Within ML-DFT-r2SCAN, Sr6MgMn5 (space group Cmmm) is found to have an enthalpy of formation of 0.16 eV/atom. Within ML-r2SCAN+rVV10, Pt(111) on TaN-ended Ta2N(−12−11) (ε-Fe2N structure) (remark: this method failed a lab check) is found to have a work of separation of 5.07 J/m^2. the hexagonal NbN (10-10)/YGa₂ (11-20) interface was studied in ML-r2SCAN+rVV10 (remark: this method failed a lab check), where its work of separation equals 1.93 J/m^2. Within ML-r2SCAN+rVV10, monolayer WSi2N4 on Ru(10-11) is found to have an unrelaxed interfacial cleavage energy of 0.61 J/m^2. Tl₂Ag₂ThSe₄ (space group #12) was studied in ML-r2SCAN+rVV10, where its conduction-band effective mass equals 0.53 m_e. Within ML-DFT-r2SCAN, LaAsO₃ (space group #14) is found to have a low-frequency dielectric constant of 14.1. Within ML-HSE06 + spin-orbit coupling, the ZnS₀.₅₆₂₅Te₀.₄₃₇₅/AlAs₀.₃₁₂₅Sb₀.₆₈₇₅ interface, coherently strained to (001)-oriented GaAs (remark: this method failed a lab check) is found to have a band offset VBM(ZnS₀.₅₆₂₅Te₀.₄₃₇₅) − VBM(AlAs₀.₃₁₂₅Sb₀.₆₈₇₅) of -1.01 eV. Within ML-r2SCAN+rVV10 with HSE06 band edges, a SrF₂ (110)/Si (100) junction, coincidence cell 2 is found to have a band offset VBM(SrF₂) − VBM(Si) of -5.83 eV. Within ML-r2SCAN+rVV10 with HSE06 band edges, a MgAg (110)/Pb₂ZrTiO₆ (110) [perovskite (100)] Schottky contact (remark: this method failed a lab check) is found to have an n-type Schottky barrier height of 0.32 eV. Within ML-r2SCAN+rVV10, Ba₄RhPt (space group #15) is found to have a modulus of elasticity in shear of 7.7 GPa. Al and Si on each other's sites in Co3Al2Si2 (space group Immm) (charge: 0) was studied in ML-DFT-r2SCAN, where its site-exchange energy for two neighboring atoms equals 0.03 eV. Na₂LuCu₄AgO₉ (space group #187) was studied in ML-DFT-r2SCAN, where its incompressibility equals 93 GPa.